Surrogate-model predictions

According to ML-estimated r2SCAN+rVV10, Yb(111) on top of hexagonal MoS2(0001) (remark: this method failed a lab check: work of separation) has a work of separation of 1.4 J/m².
At the ML-estimated r2SCAN+rVV10 level, WC(11-20) on top of ZnSb(010) (remark: this method failed a lab check: work of separation) shows a work of separation of 2 J/m².
According to ML-estimated r2SCAN+rVV10, B13C2(0001) on top of K2SO4(100) (remark: this method failed a lab check: work of separation) has a work of separation of 0.6 J/m².
According to ML-estimated r2SCAN+rVV10, FeCo(110) on top of ZrCoBi(110) (remark: this method failed a lab check: work of separation) has a work of separation of 3.2 J/m².
According to ML-estimated r2SCAN+rVV10, SrAg5(0001) on top of BaF2(111) (remark: this method failed a lab check: work of separation) has a work of separation of 0.6 J/m².
According to ML-estimated r2SCAN+rVV10, Gd3BiO3(100) on top of Sr2ZnN2(001) has a work of separation of 1 J/m².
At the ML-estimated r2SCAN+rVV10 level, TaSb2(20-1) on top of KCl(100) (remark: this method failed a lab check: work of separation) shows a work of separation of 0.2 J/m².
At the ML-estimated r2SCAN+rVV10 level, Hf(0001) on top of Ba3As2O8(0001) (remark: this method failed a lab check: work of separation) shows a work of separation of 0.6 J/m².
According to ML-estimated r2SCAN+rVV10, Er2O2Se(0001) on top of BaO(100) has a work of separation of 0.6 J/m².
According to ML-estimated r2SCAN+rVV10, P6/mmm FeSn(10-10) on I41/a BaAu2O4(110) (remark: this method failed a lab check: work of separation) has a work of separation of 2.6 J/m².
At the ML-estimated r2SCAN+rVV10 level, P63/mmc Os(10-10) on Cmcm Pd3Te2(110) shows a work of separation of 3.3 J/m².
According to ML-estimated r2SCAN+rVV10, Pmc21 AlGaN2(100) [wurtzite (11-20)] on R-3c Fe2O3(01-12) has a work of separation of 3.5 J/m².